Calculated results with some random noise added

theta-Al2O3 (C2/m), complex formed by Si substituting for Al and an Al-site vacancy / approximate hybrid DFT (HSE06) (remark: the host may rearrange around Si_Al–v_Al(-1)) / (−/2−) defect level above the top of the valence band: 2.24 eV
wurtzite GaN (P6_3mc), complex formed by Li substituting for Ga and P substituting for N / approximate hybrid DFT (HSE06) (remark: Li_Ga–P_N can rearrange into a lower defect) / binding energy (isolated defects minus complex) for neutral defects: 1.91 eV
rhombohedral LaAlO3 (R-3c), vacancy of La next to interstitial H / approximate hybrid DFT (HSE06) (remark: the host may rearrange around v_La–H_i(+2); a lower state of v_La–H_i(+2) may be missing; the host may rearrange around v_La–H_i(+1)) / (2+/+) defect level above the top of the valence band: 0.22 eV
4H-SiC (P63mc), C on Si's site next to N on C's site / approximate hybrid DFT (HSE06) / binding energy (isolated defects minus complex) for (C_Si–N_C)^+ formed from C_Si^0 + N_C^+: -0.28 eV
HfO2 (Pca2_1), complex formed by La substituting for Hf and N substituting for O / approximate hybrid DFT (HSE06) / (2+/+) defect level below the bottom of the conduction band: 4.02 eV
wurtzite AlN (P63mc), Be on Al's site next to Mg on Al's site / approximate hybrid DFT (HSE06) / binding energy (isolated defects minus complex) for p-type limit, EF = Ev: 0.22 eV
α-quartz SiO2 (P3_221), complex formed by Mg substituting for Si and P substituting for Si / approximate hybrid DFT (HSE06) (remark: the host may rearrange around Mg_Si–P_Si(+2); the host may rearrange around Mg_Si(+1); a lower state of Mg_Si(+1) may be missing) / binding energy (isolated defects minus complex) for p-type limit, EF = Ev: 1.05 eV
hexagonal La2O3, complex formed by Si substituting for La and Si substituting for La / approximate hybrid DFT (HSE06) / binding energy (isolated defects minus complex) for EF = Ev + Eg/2: 0.49 eV
hafnon (HfSiO4), P substituting for Si / approximate hybrid DFT (HSE06) (remark: some electrons of P_Si(-3) may be the host's own) / (−/3−) defect level above the top of the valence band: 6.37 eV
ZrO2 (P21/c), Mg migration by the interstitial mechanism, monoclinic, charge +2 / approximate DFT (r2SCAN) / 3D migration energy barrier Em: 2.77 eV
diamond-cubic C, Te–vacancy pair moving on the C sublattice, q = 0 / approximate DFT (r2SCAN) (remark: r2SCAN's barrier changed by -0.51 eV from the smaller supercell to the larger, so it may not be converged in the cell's size) / 3D migration energy barrier Em: 10.87 eV
h-BN (P63/mmc), C on B's site next to Si on B's site / approximate hybrid DFT (HSE06) / binding energy (isolated defects minus complex) for n-type limit, EF = Ec: 0.61 eV
α-Ge, complex formed by the vacancy and an interstitial H atom / approximate hybrid DFT (HSE06) / binding energy (isolated defects minus complex) for (V_Ge–H_i)^2- formed from V_Ge^- + H_i^-: 1.9 eV
fcc Rh, Cr–vacancy pair moving on the Rh sublattice / approximate DFT (r2SCAN) / 3D migration energy barrier Em: 1.89 eV
beta-Si3N4, complex formed by P substituting for Si and an interstitial O atom / approximate hybrid DFT (HSE06) / (+/0) defect level above the top of the valence band: 1.23 eV
ordered zinc-blende In0.5Ga0.5As, migration of the B interstitial, q = +1 / approximate DFT (r2SCAN) / (0 0 1) in-plane migration barrier: 0.84 eV
ordered Hf0.5Zr0.5O2 (Pc), complex formed by W substituting for Hf and an interstitial H atom, chemically ordered alloy / approximate hybrid DFT (HSE06) / (0/−) defect level above the top of the valence band: 4.23 eV
InGaZnO4 (P2/m), zinc divacancy, chemically ordered alloy / approximate hybrid DFT (HSE06) (remark: v_Zn–v_Zn(-4) may not be converged; v_Zn–v_Zn can rearrange into a lower defect) / (3−/4−) defect level above the top of the valence band: 2.23 eV
tetragonal GeO2, oxygen divacancy / approximate hybrid DFT (HSE06) / (+/0) defect level above the top of the valence band: 3.1 eV
C-type Sc2O3, complex formed by Al substituting for Sc and Mg substituting for Sc / approximate hybrid DFT (HSE06) (remark: the host may rearrange around Al_Sc–Mg_Sc(+1); the host may rearrange around Mg_Sc(+1)) / binding energy (isolated defects minus complex) for (Al_Sc–Mg_Sc)^+ formed from Al_Sc^0 + Mg_Sc^+: 0.61 eV
2H-WSe2, complex formed by O substituting for Se and Ta substituting for W / approximate hybrid DFT (HSE06) / (0/−) defect level above the top of the valence band: 0.64 eV
Si2N2O (Cmc2_1), oxygen divacancy / approximate hybrid DFT (HSE06) / (−/2−) defect level above the top of the valence band: 5.92 eV
β-Ga2O3 (C2/m), Zr on Ga's site next to Zr on Ga's site / approximate hybrid DFT (HSE06) / binding energy (isolated defects minus complex) for (Zr_Ga–Zr_Ga)^2+ formed from Zr_Ga^+ + Zr_Ga^+: -0.54 eV
Au (Fm-3m), B migration by the interstitial mechanism, fcc / approximate DFT (r2SCAN) / 3D migration energy barrier Em: 0.58 eV